crystal & symmetry & theory & result \\
\hline
calcium zinc silicide (Ca$_{2}$ZnSi$_{3}$) & No. 150 & ML-r²SCAN & intraband plasma frequency 2.5 eV \\
yttrium rhodium cobalt germanide (Y$_{2}$Rh$_{3}$CoGe$_{4}$) & No. 115 & ML-r²SCAN & intraband plasma frequency 3.5 eV \\
La$_{14}$MgZr$_{28}$Sc$_{3}$Cu$_{2}$ & No. 25 & ML-r²SCAN & intraband plasma frequency 2.1 eV \\
V-W-Mo compound V$_{2}$W$_{3}$Mo$_{4}$ & No. 164 & ML-r²SCAN & intraband plasma frequency 6.5 eV \\
Sr-Cu-Ga-Sn compound SrCu$_{2}$GaSn & No. 107 & ML-r²SCAN & intraband plasma frequency 5.5 eV \\
niobium indium bismuth telluride (Nb$_{5}$In$_{2}$Bi$_{3}$Te$_{3}$) & No. 63 & ML-r2SCAN+rVV10 & intraband plasma frequency 1.8 eV \\
Sr$_{8}$AlZn$_{14}$Ga$_{7}$Ni$_{2}$Pd$_{8}$ & No. 123 & ML-r²SCAN & intraband plasma frequency 3.7 eV \\
iron zirconium zinc antimonide (Fe$_{3}$Zr$_{3}$ZnSb$_{2}$) & No. 189 & ML-r²SCAN & intraband plasma frequency 1.8 eV \\
Ta3C2 & R3m & ML-r²SCAN & intraband plasma frequency 3.3 eV \\
Hf$_{10}$B$_{4}$SbN & No. 140 & ML-r²SCAN & intraband plasma frequency 2.3 eV \\
Y-Cu-Bi compound Y$_{4}$CuBi$_{7}$ & No. 8 & ML-r2SCAN+rVV10 & intraband plasma frequency 3.6 eV \\
Hf-Zr-Bi compound HfZr$_{4}$Bi$_{4}$ & No. 87 & ML-r²SCAN & intraband plasma frequency 2.7 eV \\
Ti$_{12}$GeSb$_{3}$ & No. 47 & ML-r²SCAN & intraband plasma frequency 2.5 eV \\
Sc-Ba-Ga compound Sc$_{2}$BaGa & No. 123 & ML-r²SCAN & intraband plasma frequency 2.6 eV \\
BaCaAgZn & Pbcn & ML-r²SCAN & intraband plasma frequency 2.9 eV \\
Rb$_{3}$TlCu$_{2}$Ti$_{3}$Se$_{8}$ & No. 166 & ML-r²SCAN & intraband plasma frequency 0.6 eV \\
Zr-Ru-Ir compound Zr$_{4}$Ru$_{3}$Ir & No. 139 & ML-r²SCAN & intraband plasma frequency 4.5 eV \\
Sc-Al-In-Ga compound Sc$_{4}$Al$_{16}$In$_{3}$Ga & No. 216 & ML-r²SCAN & intraband plasma frequency 4.0 eV \\
Zr-Sc-Ti-Fe compound Zr$_{8}$Sc$_{7}$TiFe$_{8}$ & No. 160 & ML-r²SCAN & intraband plasma frequency 2.0 eV \\
La-Mg-Al compound La$_{2}$Mg$_{3}$Al & No. 25 & ML-r²SCAN & intraband plasma frequency 2.9 eV \\
CoNb2N3 & P63/mcm & ML-r²SCAN & intraband plasma frequency 1.6 eV \\
Zr-Ni-In compound Zr$_{3}$Ni$_{2}$In$_{3}$ & No. 189 & ML-r²SCAN & intraband plasma frequency 3.1 eV \\
strontium rhodium nitride (SrRhN) & No. 131 & ML-r²SCAN & intraband plasma frequency 5.2 eV \\
zirconium copper silicide (Zr$_{2}$CuSi) & No. 26 & ML-r²SCAN & intraband plasma frequency 2.9 eV \\
FeNiSb4 & P2/m & ML-r²SCAN & intraband plasma frequency 3.1 eV \\
Hf2AgCu3 & C2/c & ML-r²SCAN & intraband plasma frequency 3.2 eV \\
MnZn3 & P63/mmc & ML-r²SCAN & intraband plasma frequency 5.3 eV \\
hafnium scandium aluminum oxide (Hf$_{2}$Sc$_{13}$Al$_{2}$O$_{13}$) & No. 2 & ML-r²SCAN & intraband plasma frequency 2.1 eV \\
europium dysprosium silicide (Eu$_{3}$Dy$_{2}$Si$_{3}$) & No. 62 & ML-r²SCAN & plasma energy ħω_p (r2SCAN) 0.9 eV \\
Ca-Ni-In compound Ca$_{2}$Ni$_{2}$In & No. 187 & ML-r²SCAN & intraband plasma frequency 4.1 eV \\
Sr-Fe compound SrFe$_{2}$ & No. 191 & ML-r2SCAN, from the Fermi surface & average plasma frequency ω$_{p}$ 3.1 eV \\
Yb$_{3}$NiAg$_{4}$IrPd & No. 221 & ML-r²SCAN & intraband plasma frequency 3.2 eV \\